Task: estimate the ML-r²SCAN+rVV10 result for amorphous Ga–Si–Te (17 at.% Ga, 54 at.% Si and 29 at.% Te) (remark: a learned potential made the glass).
Answer: formation energy 0.06 eV/atom

Q: What does ML-r²SCAN+rVV10 give for amorphous Ge–Si–Se–S (32 at.% Ge, 6 at.% Si, 28 at.% Se and 34 at.% S) (remark: a learned potential made the glass)?
A: The formation energy is -0.27 eV/atom.

Task: estimate the ML-r²SCAN+rVV10 result for amorphous Al<sub>0.61</sub>Hf<sub>0.3</sub>Ti<sub>0.09</sub>O<sub>x</sub> (remark: a learned potential made the glass).
Answer: formation energy -3.40 eV/atom

Task: estimate the ML-r2SCAN meta-GGA result for amorphous Fe68Ta18Co14 (remark: a learned potential made the glass).
Answer: formation energy 0.11 eV/atom

Q: What does ML-r²SCAN+rVV10 give for amorphous Al<sub>0.4</sub>Zr<sub>0.26</sub>Hf<sub>0.19</sub>Si<sub>0.15</sub>O<sub>x</sub> (remark: a learned potential made the glass)?
A: The formation energy is -3.40 eV/atom.

Task: estimate the ML-r²SCAN+rVV10 result for amorphous Ba<sub>0.5</sub>Si<sub>0.42</sub>Y<sub>0.08</sub>O<sub>x</sub> (remark: a learned potential made the glass).
Answer: formation energy -3.26 eV/atom

Q: What does ML-r²SCAN+rVV10 give for amorphous Ga–Ge–Te (11 at.% Ga, 5 at.% Ge and 84 at.% Te) (remark: a learned potential made the glass)?
A: The formation energy is 0.00 eV/atom.

Task: estimate the ML-r²SCAN+rVV10 result for amorphous LaNbZrO<sub>x</sub> (La:Nb:Zr = 82:10:8) (remark: a learned potential made the glass).
Answer: formation energy -3.63 eV/atom